Nb3Au2/ZnO (0001) interface by ML-r²SCAN => interface energy -0.9 J/m2